Compound  Symmetry  Functional  Hyperbolic window width [eV]
monoclinic Li4Al7Ir6Pt6  P2/m  ML-r2SCAN  0.00
monoclinic Zr5Sc2Zn6GaPt3  Pm  ML-r2SCAN  0.00
monoclinic In8RuBa2  C2/m  ML-r2SCAN  0.00
tetragonal Hf6Mg15Mn2Cr4Cd  P4/mmm  ML-r2SCAN  0.00
tetragonal Ti3VMg2  P4/mmm  ML-r2SCAN  0.00
rhombohedral La4Ru2CSn  R-3m  ML-r2SCAN  0.00
orthorhombic MgNiIrPt  Pmmm  ML-r2SCAN  0.00
tetragonal Rh2Ga2Bi  I4/mmm  ML-r2SCAN  0.00
PtSnAu  Pmma  ML-r2SCAN  0.00
orthorhombic V6Nb5Ge  Cmmm  ML-r2SCAN  0.00
monoclinic Zr2ScC2  C2/m  ML-r2SCAN  0.00
Ca2Ti3CoNi4GeOs3  P4/nmm  ML-r2SCAN  0.00